Surrogate-model predictions

baddeleyite-type HfO2, aluminum atom occupying a hafnium site paired with copper in place of one hafnium atom / ML-predicted HSE06 (remark: shallow levels aren't counted) / energy of the -2/-3 transition above the valence band top: 2.38 eV